{"formula": "CsNaCa2Lu6O12", "sg": "C2/m", "xc": "ML-r2SCAN meta-GGA", "hole mass [m_e]": 4.1}
{"formula": "CaAs2Se4", "sg": "P4_12_12", "xc": "ML-r2SCAN+rVV10", "bulk modulus [GPa]": 27.5}
{"formula": "Al8TeMo12N3", "sg": "P4_132", "case": "(110) surface plane", "xc": "an ML model of the study of adsorption in HSE06+D4 (starting from r2SCAN's structures)", "adsorption energy of H by HSE06+D4 [eV]": -1.07}
{"formula": "SmCrSe3", "sg": "Pnma", "case": "at 300 K", "xc": "ML-r2SCAN meta-GGA", "isotopically pure lattice thermal conductivity [W/(m K)]": 3.14}
{"formula": "Zn0.5Mg0.5Se0.75Te0.25–InAsP (P fraction 0.75) heterointerface on a (001) ZnS0.4375Te0.5625 substrate", "xc": "ML-HSE06+SOC", "remark": "this method failed a lab check", "electron barrier from the first layer into the second [eV]": -0.69}
{"formula": "amorphous Se oxynitride with 40% N", "xc": "ML-r2SCAN+rVV10", "remark": "a learned potential made the glass", "density [g/cm³]": 3.95}
{"formula": "MgHPO3·H2O", "sg": "Ama2", "xc": "ML-r2SCAN+U", "remark": "without LO-TO splitting", "highest zone-center phonon [cm⁻¹]": 3240}
{"formula": "a-B54Si7Te39", "xc": "ML-r2SCAN+rVV10", "remark": "a learned potential made the glass", "Young's modulus [GPa]": 56}